Estimated by a model fitted to DFT

Pd (111)/orthorhombic perovskite-structured YAlO3 (100) stack
functional: ML-predicted r2SCAN+rVV10
remark: this method failed a lab check: a work of adhesion's change between two substrates
W_sep: 1.4 J m⁻²

P63/mmc Ru(0001) on Fm-3m RbI(110)
functional: ML-predicted r2SCAN+rVV10
remark: this method failed a lab check: work of separation
W_sep: 0.6 J m⁻²

Pa-3 PdAs2(100) on Im-3m Ta(100)
functional: ML-predicted r2SCAN+rVV10
W_sep: 3.9 J m⁻²

cubic FeRh (110) on a rhombohedral CuAlO2 (01-12) substrate
functional: ML-predicted r2SCAN+rVV10
remark: this method failed a lab check: work of separation
W_sep: 1.5 J m⁻²